* Lu12FeTe3 (P-3m1, no. 164): ML-r²SCAN predicted band gap 0.00 eV
* (101)-oriented Ni2MnGa surface (I4/mmm, no. 139): ML-r²SCAN work function 4.08 eV
* (013)-oriented RbHg2Cd2As3 surface (Pmmm, no. 47): ML-r²SCAN+rVV10 surface energy 0.45 J/m²
* amorphous Se0.86Sb0.07Ga0.07: an ML model of a learned potential density 4.41 g/cm³
* manganese (Mn) (Fm-3m, no. 225), dilute Mg impurity: ML-r²SCAN heat of solution from its element 0.35 eV
* Al(100)/1L-PtSe2: ML-r²SCAN+rVV10 unrelaxed work of separation 0.62 J/m²
* Pd5B2(201) (C2/c) contact on Cu2MgSiS4(110) (Pmn21): ML-r²SCAN+rVV10 with HSE06 band edges (remark: this method failed a lab check) electron barrier 1.98 eV
* Mg3Cr6B2Ru3C14 (Pnma): ML-r²SCAN shear modulus 156 GPa
* Rb9CaScCl14 (Pbcn, no. 60): ML-r²SCAN+rVV10 electron effective mass 29 electron masses
* LiH(100) (Fm-3m) grown on ScB2(11-20) (P6/mmm): ML-r²SCAN+rVV10 (remark: this method failed a lab check) work of separation 1.47 J/m²
* (11-1)-oriented NiMnO3 surface (P21/c, no. 14): an ML model of the study of adsorption in HSE06 (starting from r²SCAN's structures) adsorption energy of S by HSE06 0.11 eV
* (301)-oriented Bi12PdO20 surface (I23, no. 197): ML-r²SCAN ionization energy 4.93 eV
* (118)-oriented La5Mg2Sn surface (I4/mmm, no. 139): ML-r²SCAN surface energy 0.83 J/m²
* (110)-oriented MgGa3 surface (Pm-3m, no. 221): ML-r²SCAN work function 4.06 eV
* PdMg2 (Fd-3m, no. 227): ML-r²SCAN phonon-limited resistivity at 300 K 10.5 μΩ cm
* Ag3Sb on InAs(110): ML-r²SCAN with HSE06 band edges (remark: this method failed a lab check) electron barrier -0.29 eV